Machine-learning estimates, not calculations

tetragonal TiAl₃(001) on a rhombohedral NiS(112̄0) substrate; estimated r2SCAN+rVV10; work of separation (WoS): 2.84 J m⁻²
orthorhombic CaBr₂(110) on an orthorhombic CaNb₂O₆(100) substrate; estimated r2SCAN+rVV10; work of separation (WoS): 0.28 J m⁻²